Estimated by a model fitted to DFT

[surrogate r²SCAN+rVV10] P63/m Nb3S4(10-10) on Pbam Bi2Al4O9(100) (remark: this method failed a lab check: work of separation): work of separation = 1.36 J/m²
[surrogate r²SCAN+rVV10] P21/m TaS3(10-1) on P63/mmc Zr2InN(10-10): work of separation = 1.48 J/m²
[surrogate r²SCAN+rVV10] Ni (100) (Fm3̄m) on top of Ag₂SeO₄ (001) (Fddd) (remark: this method failed a lab check: work of separation): work of separation = 2.39 J/m²
[surrogate r²SCAN+rVV10] Zr₂Si (211) (I4/mcm) on top of NbPd₃ (101) (I4/mmm): work of separation = 3.89 J/m²
[surrogate r²SCAN+rVV10] HoMg (100) (Pm3̄m) on top of Ca₃Ti₂O₇ (100) (Cmc2₁) (remark: this method failed a lab check: work of separation): work of separation = 2.13 J/m²
[surrogate r²SCAN+rVV10] ZrSe₃ (001) (P2₁/m) on top of KCl (110) (Fm3̄m): work of separation = 0.23 J/m²
[surrogate r²SCAN+rVV10] Ag (111) (Fm3̄m) on top of Sm₂O₂S (0001) (P3̄m1) (remark: this method failed a lab check: work of separation): work of separation = 0.65 J/m²